Estimates for ideal, clean interfaces

ML-r2SCAN+rVV10 predicts that C2/m niobium ditelluride (20-1) deposited on Fm-3m potassium telluride (111) (remark: this method failed a lab check: work of separation) has a work of separation W_sep of 0.29 J m⁻².
ML-r2SCAN+rVV10 predicts that Pm-3m TiRu(110) deposited on I-42d silver indium selenide (110) (remark: this method failed a lab check: work of separation) has a work of separation W_sep of 2.27 J m⁻².
ML-r2SCAN+rVV10 gives Ca(111) on HfN(110) (rock salt structure) (remark: this method has passed no lab check, and failed one on pairs that react) a work of separation W_sep of 2.66 J m⁻².
ML-r2SCAN+rVV10 gives Fm-3m rubidium chloride (100) deposited on Fm-3m lead telluride (100) a work of separation W_sep of 0.36 J m⁻².
ML-r2SCAN+rVV10 gives R-3m RbLuO2(0001) deposited on R-3m sodium yttrium sulfide (0001) a work of separation W_sep of 1.11 J m⁻².
ML-r2SCAN+rVV10 predicts that Pm-3m ruthenium aluminide (100) deposited on I-4 zinc indium telluride (001) (remark: this method failed a lab check: work of separation) has a work of separation W_sep of 3.59 J m⁻².
ML-r2SCAN+rVV10 gives P-4m2 InGaSb2(112) [zincblende (110)] deposited on Fdd2 Ba3P4(100) a work of separation W_sep of 0.82 J m⁻².
ML-r2SCAN+rVV10 gives R-3 ZnPtF6(01-12) deposited on Pbcm lead(II) oxide (100) a work of separation W_sep of 0.49 J m⁻².
ML-r2SCAN+rVV10 gives Im-3m vanadium(110) deposited on Im-3m tungsten(100) a work of separation W_sep of 5.53 J m⁻².
ML-r2SCAN+rVV10 predicts that P63/mmc Be(10-10) on P63/mmc Pt2Si3(10-10) has a work of separation W_sep of 2.44 J m⁻².
ML-r2SCAN+rVV10 predicts that indium(101)/magnesium tungstate (010) (wolframite type) (remark: this method failed a lab check: a work of adhesion's change between two substrates) has a work of separation W_sep of 0.38 J m⁻².
ML-r2SCAN+rVV10 predicts that Pmmn Cu3Al(100) on Im-3m Ta(110) has a work of separation W_sep of 4.18 J m⁻².